Neither calculated nor measured, every value below is a machine-learned model's estimate of what the named method would find. Some random noise has been added.

The ML-HSE06 data give the defect-defect binding energy for vanadium at an interstitial site and Mo at an interstitial site in adjacent positions in the zinc-blende CdTe lattice (remark: all defects neutral) as 3.6 eV.
Estimated pair binding energy (energy of the isolated neutral defects minus that of the neutral pair) for a vacancy left by a missing W atom in bulk 2H-WS2 after capturing a single Li interstitial (ML-HSE06): 2.10 eV.
Result for the first-neighbour pair formed by substitutional Co on the In site and a single Zn vacancy in crystalline InGaZnO4, with Ga and Zn ordered in rows, ML-HSE06 level, pair binding energy (energy of the isolated neutral defects minus that of the neutral pair): about 0.44 eV.
The ML-HSE06 binding energy (drop in energy from two distant neutral defects to one neutral pair) for S on the F sublattice and Cl substituting for F in adjacent positions in the CaF2 (Fm-3m) lattice is 0.6 eV.
ML-HSE06 binding energy (drop in energy from two distant neutral defects to one neutral pair) for the Nb-on-Zn substitution directly beside the Si_O substitutional defect in ZnO: 2.3 eV.
ML-r2SCAN puts the bulk-to-interface transfer energy (dopant energy at the best interface site minus that in the semiconductor) for the Cl_i defect at the interface of amorphous Nb0.9Ti0.1O2.45 on SiGe(001) (remark: an idealized interface; a learned potential made the glass) at -5.4 eV.
Within ML-r2SCAN, the relaxed work of separation (cost per unit area of detaching the film, with the impurity on the more favourable face) for Ni(001) bonded to Nb2O5(110) (B-type pentoxide structure) with F at a coverage of 0.83 ML in between (remark: not checked against measurements) comes to 0.3 J/m².
In the ML-r2SCAN description of an interface holding 3.4 atoms of Cl per square nanometre between RuAl(110) and W-ended tungsten carbide-type WC(0001) (remark: not checked against measurements), the film-substrate work of separation (including relaxation, with the impurity remaining on the surface where it is more stable) is about 1.0 J/m².
Our ML-HSE06 estimate of the binding energy (drop in energy from two distant neutral defects to one neutral pair) for Zr at a site normally held by Si and Br substituting for Si on neighbouring sites in SiGe, ordered as zinc blende (the real alloy is random) is 1.32 eV.
Turning to V-ended aluminium diboride-type VB2(0001) coated with Al(111), with 1/4 ML of Mn at the boundary (remark: not checked against measurements), the ML-r2SCAN relaxed film-substrate work of separation amounts to 4.07 J/m2.
Result for an interstitial Nb atom with an interstitial Ni atom as its nearest neighbour in Y2O3 (Ia-3) (remark: all defects neutral), ML-HSE06 level, pair binding energy: 1.42 eV.
Our ML-r2SCAN+rVV10 estimate of the work of separation after relaxation for the Ir(001)-on-Na2O(111) (antifluorite structure) interface carrying C impurities at 5.8e14 cm⁻² (remark: this method failed a lab check: a work of adhesion's change between two substrates) is 0.9 J/m2.
